Output of a DFT surrogate for possibly hypothetical materials:

compound & space group & system & method & remark & result \\
\hline
amorphous Sn75In11Ge11Zr3 oxide & - & - & ML-r2SCAN+rVV10 & a learned potential made the glass & density 6.4 g cm⁻³ \\
film of Pd (001) on MgSiN2 (010) & - & - & ML-r2SCAN+rVV10 & this method failed a lab check & W_sep 2.1 J/m^2 \\
a-N0.7Hf0.3O2.35/Si & - & - & ML-r2SCAN with hybrid band edges & a learned potential made the glass; this method failed a lab check & conduction-band offset ΔEc (N0.7Hf0.3O2.35 minus Si) 1.5 eV \\
ScB3O6 & Ibam & temperature: 300 & ML-r2SCAN & - & r2SCAN-BTE orientationally averaged lattice thermal conductivity at 300 K in the isotopically pure limit 7 W m-1 K-1 \\
Ti2Mo & P6/mmm & (10-11)-oriented surface & ML-r2SCAN+rVV10 & - & vacuum work function 4.0 eV \\
CaCuGe2O6 & C2/c & - & ML-HSE06 & - & ion-clamped dielectric constant 3.4 \\
Sr2EuScO6 & Fm-3m & - & ML-r2SCANh & - & ion-clamped dielectric constant 4.4 \\
Lu5Se2 & C2/c & - & ML-r2SCAN+rVV10 & - & G 29 GPa \\
K2Li4Zr2PbO9 & Fdd2 & - & ML-r2SCAN & - & formation enthalpy -2.4 eV/atom \\
Nb6AlCrNiRh3 & P4/mmm & - & ML-r2SCAN & - & formation enthalpy -0.3 eV/atom \\
amorphous Sb46Ga19S18Te17 & - & - & ML-r2SCAN+D3 & a learned potential made the glass & ΔE_form -0.2 eV/atom \\
β-Al1.5Ga0.5O3/β-Al1.25In0.25Ga0.5O3 on β-Ga2O3(001) & - & - & an ML model of a dielectric-dependent hybrid+SOC & this method failed a lab check & valence band offset of β-Al1.5Ga0.5O3 with respect to β-Al1.25In0.25Ga0.5O3 -0.1 eV \\
La2Mg3ZrIr4 & Amm2 & - & ML-r2SCAN & - & formation enthalpy -0.6 eV/atom \\
Zn0.3125Cd0.6875S0.25Se0.5625Te0.1875/GaAs0.8125P0.1875 heterostructure grown on GaAs(001) & - & - & ML-HSE06+SOC & this method failed a lab check & conduction band offset of GaAs0.8125P0.1875 with respect to Zn0.3125Cd0.6875S0.25Se0.5625Te0.1875 0.5 eV \\
Ba2MgCu3Sn4 & P-4m2 & - & ML-r2SCAN & - & intraband plasma frequency 4.4 eV \\
Ho7Co4InGe12 & P4/m & - & ML-HSE06 & 4f levels left out & estimated energy band gap 0.0 eV \\
LaGeO3F & P-1 & (001)-oriented surface & ML-r2SCAN & - & valence band maximum below the vacuum level 7.0 eV \\
Fm-3m CaS (100) on top of F-43m TiNiSn (110) & - & - & ML-r2SCAN+rVV10 & this method failed a lab check & W_sep 1.0 J/m^2 \\
Al0.8125Ga0.1875As/In0.125Al0.5625Ga0.3125P on Al0.75Ga0.25P(001) & - & - & ML-HSE06+SOC & this method failed a lab check & valence band offset of Al0.8125Ga0.1875As with respect to In0.125Al0.5625Ga0.3125P 0.5 eV \\
LaY2Pd4Ga2 & C2/m & - & ML-r2SCAN & - & estimated energy band gap 0.0 eV \\
Hf6Ga14Ni7P2 & Pm & - & ML-r2SCAN & - & bulk modulus K 141 GPa \\
Y7TlO12 & C2/c & neutral V_O, O-rich & ML-r2SCAN & - & defect formation energy 3.2 eV \\
CrNi6In & P4/mmm & (110)-oriented surface & ML-r2SCAN & - & surface formation energy 2.1 J/m^2 \\
amorphous Y71Si29 oxynitride with 12% N & - & - & ML-r2SCAN & a learned potential made the glass & static relative permittivity 15 \\